# Estimates from a network trained on simulations for materials that may not exist (not simulated directly)

At the ML-r²SCAN+rVV10 level, HgInRaKAs2 (P21) shows a conduction-band effective mass of 0.30 m₀.
At the ML-r²SCAN+rVV10 level, C13H8ZnN7S (P21/m) shows a conduction-band effective mass of 6.1 m₀.
According to ML-r²SCAN+rVV10, AlNaCs2P2 (Ibam) has a conduction-band effective mass of 0.49 m₀.
At the ML-r²SCAN+U level, CaSiO5As (P212121) shows a conduction-band effective mass of 1.73 m₀.
According to ML-DFT (r2SCAN), ScAgGeS3 (Cmcm) has a conduction-band effective mass of 0.52 m₀.
At the ML-r²SCAN+U+rVV10 level, Ag2Tl3Mn3LiCl12 (P21/m) shows a conduction-band effective mass of 1.47 m₀.
According to ML-DFT (r2SCAN), MoTa4PaLi2O15 (R-3c) has a conduction-band effective mass of 2.9 m₀.
At the ML-r²SCAN+U level, PtCoLi4O6 (C2) shows a conduction-band effective mass of 8.0 m₀.
At the ML-DFT (r2SCAN) level, RuMgNaKF7 (P-31c) shows a conduction-band effective mass of 48 m₀.
At the ML-DFT (r2SCAN) level, Nb2NpRbO8 (C2/c) shows a conduction-band effective mass of 8.2 m₀.
At the ML-r²SCAN+rVV10 level, C12H8Br2CoN4Te2 (P-1) shows a conduction-band effective mass of 6.6 m₀.
According to ML-DFT (r2SCAN), Sr2O4 (Cmcm) has a conduction-band effective mass of 0.81 m₀.
At the ML-r²SCAN+rVV10 level, C29H29SbO8S2 (P1) shows a conduction-band effective mass of 9.0 m₀.
According to ML-DFT (r2SCAN), Y2CaTe4 (Fd-3m) has a conduction-band effective mass of 0.54 m₀.
According to ML-r²SCAN+rVV10, ScNaTeSe (R3m) has a conduction-band effective mass of 0.70 m₀.
At the ML-r²SCAN+rVV10 level, C14H28N2O6 (P-1) shows a conduction-band effective mass of 6.0 m₀.